Output of a DFT surrogate for materials that may not exist (not simulated directly).

With ML-r2SCAN, we obtain for glassy LaHfOxNy (La:Hf = 63:37, O:N = 70:30) (remark: a learned potential made the glass) an εs of 25.